Q: What does ML-r2SCAN meta-GGA give for Fe$_2$Cu$_4$Si$_2$PbO$_{12}$ in P$\bar{1}$?
A: The low-frequency dielectric constant is 14.5.

Task: estimate the ML-r²SCAN+rVV10 result for amorphous Si5Ta68S27 (remark: a learned potential made the glass).
Answer: energy of formation -0.43 eV/atom

Task: estimate the ML-r²SCAN with HSE06 band edges result for an Al substitutional on Mg in Mg$_3$Cs$_4$H$_{10}$ in Cmce (remark: further charges may be stable).
Answer: trap level E$_t$ − E$_v$ (1+/0) 3.74 eV

Task: estimate the ML-r²SCAN+rVV10 with HSE06 band edges result for Ni(111) deposited on NaF(110) (rock salt type).
Answer: Schottky barrier height for electrons 3.43 eV

Task: estimate the ML-r2SCAN meta-GGA result for Ga4Zr3S12 in P-1.
Answer: electron effective mass m* 1.11 mₑ

Q: What does ML-r2SCAN meta-GGA give for Au$_2$Ag$_5$Cu in Cm?
A: The shear modulus G is 31.1 GPa.

Q: What does ML-r²SCAN+rVV10 with HSE06 band edges give for a Co substitutional on Tl in Tl$_2$SiSe$_2$S in C2/m (in the growth that favours it most) (remark: further charges may be stable)?
A: The formation energy with the Fermi level at midgap is 1.35 eV.

Q: What does ML-r²SCAN with HSE06 band edges give for ZrCr2 on Ga2AsP(001) (remark: this method failed a lab check)?
A: The Schottky barrier height for electrons is 0.91 eV.

Task: estimate the ML-r²SCAN+rVV10 result for Bi$_5$K$_5$Te$_4$S$_6$ in P$\bar{1}$.
Answer: shear modulus G 17.6 GPa

Q: What does ML-r2SCAN meta-GGA give for Pb$_2$FeHf$_2$ in P4/mbm?
A: The E$_f$ is 0.06 eV/atom.

Q: What does ML-r²SCAN+rVV10 give for amorphous C55Si45 oxynitride with 31% N (remark: a learned potential made the glass)?
A: The energy of formation is -1.90 eV/atom.

Q: What does ML-r2SCAN meta-GGA give for Sc$_3$FeC$_4$ on AlGaN$_2$(0001)?
A: The interfacial energy σ is -0.06 J/m2.

Task: estimate the ML-r2SCAN meta-GGA result for a neutral Be vacancy in CaBe8N6 in I4/mmm (Be-rich).
Answer: energy of formation 3.92 eV

Q: What does ML-r²SCAN+rVV10 give for N$_9$H$_9$ClO in Fdd2?
A: The electron effective mass m* is 14.8 mₑ.

Q: What does ML-r²SCAN+rVV10 give for R3m NiS(02-21) on Fm-3m ThP(100) (remark: this method failed a lab check)?
A: The work of interfacial separation is 2.12 J/m2.

Q: What does ML-HSE06 with spin-orbit coupling give for SmNaO$_2$ in R$\bar{3}$m (remark: 4f levels left out)?
A: The estimated VBM–CBM gap is 5.57 eV.

Task: estimate the ML-r2SCAN meta-GGA result for Mg$_3$B$_{14}$O$_{24}$ in Cm.
Answer: low-frequency dielectric constant 5.55

Q: What does ML-r2SCAN meta-GGA give for the (110) GaRh surface in Pm$\bar{3}$m?
A: The r²SCAN ΔE$_{ads}$(S) is -1.14 eV.

Task: estimate the ML-HSE06 hybrid DFT result for BeTaCsS$_3$ in P2$_1$/m.
Answer: estimated VBM–CBM gap 0.41 eV

Task: estimate the ML-r²SCAN+rVV10 result for FrHgCl3 in Pnma.
Answer: estimated VBM–CBM gap 2.57 eV

Q: What does ML-HSE06 with spin–orbit coupling give for the AlAs–Zn heterointerface grown on GaAs(001) (remark: this method failed a lab check)?
A: The conduction band offset E$_c$(Zn) − E$_c$(AlAs) is -0.18 eV.

Q: What does ML-r²SCAN+rVV10 with HSE06 band edges give for V(110) deposited on In$_2$O$_3$(110) (bixbyite structure)?
A: The Schottky barrier height for electrons is -0.62 eV.

Q: What does ML-r²SCAN+U give for zinc indate in P4$_1$22?
A: The estimated VBM–CBM gap is 1.48 eV.

Q: What does ML-r2SCAN meta-GGA give for Ir$_3$Mg$_2$Sc in P4/mmm?
A: The bulk modulus B is 162 GPa.